# A fitted model's guesses for possibly hypothetical materials

We ran ML-r²SCAN on orthorhombic La₂RhIn intermetallic in Pnma and found that its shear modulus is 17.7 GPa.